Surrogate-model predictions

Crystal, Functional, Remark, Ideal work of separation [J m-2]
hexagonal Nb₃Se₄(112̄0)/trigonal HfTe₂(0001) interface, surrogate r2SCAN+rVV10, -, 0.25
cubic FeCo(110)/tetragonal W₂B(211) interface, surrogate r2SCAN+rVV10, -, 5.39
hexagonal Pr(0001)/trigonal SrZn₂As₂(0001) interface, surrogate r2SCAN+rVV10, this method failed a lab check: work of separation, 2
fcc Rh(111)/cubic AlAs(111)A interface, surrogate r2SCAN+rVV10, this method failed a lab check: work of separation, 2.71
orthorhombic BaPd(010)/tetragonal InGaSb₂(001) [zincblende (100)] interface, surrogate r2SCAN+rVV10, this method failed a lab check: work of separation, 1.58
Fm-3m Cu(111) on Fm-3m HfB12(100), surrogate r2SCAN+rVV10, -, 3.32
cubic NiAl(110)/tetragonal Th₂N₂Te(102) interface, surrogate r2SCAN+rVV10, this method failed a lab check: work of separation, 0.95
hexagonal GdInO₃(101̄0)/half-Heusler NbFeSb(110) interface, surrogate r2SCAN+rVV10, -, 2.03
bcc V(100)/cubic SnF₃(100) interface, surrogate r2SCAN+rVV10, this method failed a lab check: work of separation, 3.05
monoclinic TiO(001)/hexagonal WN(0001) interface, surrogate r2SCAN+rVV10, -, 4.23
Pm-3m TmMg(110) on P3121 BeF2(10-10), surrogate r2SCAN+rVV10, this method failed a lab check: work of separation, 1.2
F-43m GaP(100) on Cmce P(010), surrogate r2SCAN+rVV10, -, 0.37
hcp Er(0001)/hexagonal TaB₂(101̄1) interface, surrogate r2SCAN+rVV10, -, 3.51
orthorhombic HfSi₂(021)/rhombohedral PdCoO₂(011̄5) interface, surrogate r2SCAN+rVV10, -, 3.44
tetragonal BaCu₂O₂(001)/tetragonal SrS₂(001) interface, surrogate r2SCAN+rVV10, -, 1.28
trigonal CaZn₂As₂(101̄1)/monoclinic Zn₂V₂O₇(111) interface, surrogate r2SCAN+rVV10, -, 0.94